Values estimated by a neural network for known or invented materials (not first-principles results):

amorphous Mo51Zr25Al24 oxide by ML-r2SCAN with HSE06's shift (remark: a learned potential made the glass; this method failed a lab check) -> predicted Tauc gap energy E_T 4.1 eV
SiSnBiSb₈ in R3̄m, no. 166 by ML-r2SCAN+rVV10 -> E_f 0.1 eV/atom
Ge₁₈S₁₅Se₄₇Te₂₀ glass by ML-r2SCAN+rVV10 (remark: a learned potential made the glass) -> dens. 4.3 g cm⁻³
(041)-oriented Mn₂Pt₅Ga surface in Pbam, no. 55 by ML-r²SCAN -> electron work function 5.0 eV
Cu₂MgGeO₄ in C2/m, no. 12, temperature: 300 by ML-r²SCAN -> isotopically pure average lattice thermal conductivity at room temperature (r2SCAN, BTE) 26 W m-1 K-1
tetragonal potassium azide (100)/orthorhombic indium(I) iodide (001) junction by ML-r2SCAN+rVV10 with HSE06 band edges -> valence band offset of KN₃ with respect to InI -1.9 eV
Sc₃ON₂ in Immm, no. 71 by ML-r²SCAN -> intraband plasma frequency 5.3 eV
Mg₂RhSi₂ in C2/m, no. 12 by ML-r²SCAN -> intraband plasma frequency 4.4 eV
Mn5Si3-type pentatitanium trisilicide (0001)/cubic barium stannate (110) by ML-r2SCAN+rVV10 (remark: this method failed a lab check) -> work of separation (WoS) 3.8 J m⁻²
Mg₄NiS₅ in Cmc2₁, no. 36 by ML-r2SCAN+U -> B_0 62 GPa
Mg₂InIrO₆ in R3, no. 146 by ML-r²SCAN -> m_e* 5 m_e
monolayer arsenene on Pb(111) by ML-r2SCAN+rVV10 -> unrelaxed work of separation W_sep 0.4 J m⁻²
strontium monogermanide contact to InAlAs₂ (110) by ML-r2SCAN with HSE06 band edges (remark: this method failed a lab check) -> φ_Bn 0.3 eV
cubic lanthanum nitride (100)/tetragonal silver aluminum sulfide (101) junction by ML-r2SCAN+rVV10 with HSE06 band edges -> valence band offset of LaN with respect to AgAlS₂ 1.6 eV
(211)-oriented Tl₃TaS₄ surface in I4̄3m, no. 217 by ML-r²SCAN -> VBM depth below vacuum 5.8 eV
Rh₂Pt₆P₃ in I4₁md, no. 109 by ML-r²SCAN -> intraband plasma frequency 3.9 eV